Predictions of a model fitted to DFT (not first-principles results)

- RbBaPbNbO6 [#216]: ML-DD-r²SCANH with spin-orbit coupling energy by which the lowest direct gap exceeds the band gap with the DD-r2SCANH functional 0.024 eV
- RaAtF [#129]: ML-DD-r²SCANH with spin-orbit coupling energy by which the lowest direct gap exceeds the band gap with the DD-r2SCANH functional 0.000 eV
- PbTiO4 [#18]: ML-DD-r²SCANH with spin-orbit coupling energy by which the lowest direct gap exceeds the band gap with the DD-r2SCANH functional 0.027 eV
- barium metavanadate (BaV2O6) [#162]: ML-DD-r²SCANH with spin-orbit coupling energy by which the lowest direct gap exceeds the band gap with the DD-r2SCANH functional 0.144 eV
- HoTeBr2O2F3 [#36]: ML-DD-r²SCANH with spin-orbit coupling (remark: 4f levels left out) energy by which the lowest direct gap exceeds the band gap with the DD-r2SCANH functional 0.030 eV
- Na4SnP6O18 [#1]: ML-DD-r²SCANH with spin-orbit coupling energy by which the lowest direct gap exceeds the band gap with the DD-r2SCANH functional 0.060 eV
- AgHgOBr [Pm]: ML-DD-r²SCANH with spin-orbit coupling energy by which the lowest direct gap exceeds the band gap with the DD-r2SCANH functional 0.141 eV
- MgBe3O4 [#31]: ML-DD-r²SCANH with spin-orbit coupling energy by which the lowest direct gap exceeds the band gap with the DD-r2SCANH functional 0.018 eV
- Al4SnS7 [#7]: ML-DD-r²SCANH with spin-orbit coupling energy by which the lowest direct gap exceeds the band gap with the DD-r2SCANH functional 0.167 eV
- Cs2NaAsS4 [#12]: ML-DD-r²SCANH with spin-orbit coupling energy by which the lowest direct gap exceeds the band gap with the DD-r2SCANH functional 0.018 eV
- BaHgO2 [#140]: ML-DD-r²SCANH with spin-orbit coupling energy by which the lowest direct gap exceeds the band gap with the DD-r2SCANH functional 0.281 eV
- SrGa2SnPbBr10 [Cm]: ML-DD-r²SCANH with spin-orbit coupling energy by which the lowest direct gap exceeds the band gap with the DD-r2SCANH functional 0.052 eV
- GdLuO3 [P-1]: ML-DD-r²SCANH with spin-orbit coupling energy by which the lowest direct gap exceeds the band gap with the DD-r2SCANH functional 0.029 eV
- sodium hexafluoroniobate (NaNbF6) [#148]: ML-DD-r²SCANH with spin-orbit coupling energy by which the lowest direct gap exceeds the band gap with the DD-r2SCANH functional 0.007 eV
- RbPrZnTe3 [#63]: ML-DD-r²SCANH (remark: 4f levels left out) energy by which the lowest direct gap exceeds the band gap with the DD-r2SCANH functional 0.034 eV
- Sc2ThO4Te [#123]: ML-DD-r²SCANH with spin-orbit coupling energy by which the lowest direct gap exceeds the band gap with the DD-r2SCANH functional 0.158 eV